Sn3As3P (I213, no. 199), point defect P_i, at the defect's most favorable μ limit | ML-r2SCAN+rVV10 with HSE06 band edges (remark: further charges may be stable) | formation energy with Fermi level in mid gap 2.0 eV
ML WSSe (Se side down)/Ir(100) | ML-r2SCAN+rVV10 | unrelaxed work of separation 1.4 J/m²